Estimates, from a fitted model

Columns: ML-estimated coefficient of thermal conductivity [W/(m K)]; ML-estimated formation enthalpy [eV/atom]; ML-estimated volume modulus [GPa]; ML-estimated volume per atom [Å³]
Cd$_{0.2}$F$_{2}$Sr$_{0.8}$: 2.22, -3.84, 75, 15.28
Pd$_{0.9}$In$_{0.1}$: 48.9, -0.20, 180, 15.17
CrSe$_{4}$As: 2.11, -0.34, 29, 22.9
CaTb6O10: 2.18, -3.79, 150, 14.57
As$_{2}$Ca$_{4}$O$_{16}$Ru$_{3}$Sr: 2.54, -2.28, 120, 12.57
Ca$_{5}$Ga$_{2}$Sb$_{6}$: 1.38, -0.85, 44, 28.9
Cs2Zr3Ho2PbS12: 0.78, -1.76, 38, 27.2
Li$_{6}$Sm$_{3}$Dy$_{3}$SnF$_{28}$: 2.12, -3.84, 72, 12.49